These calculated values have been blurred a little, so none is exact

Q: What does approximate HSE06 give for one O atom in an interstitial position directly beside F substituting for O in ferroelectric orthorhombic HfO2 (remark: the host may rearrange around F_O–O_i(+1); F_O–O_i(-1) has rearranged away from the named sites)?
A: The +1/-1 level below the conduction band minimum is 3.9 eV.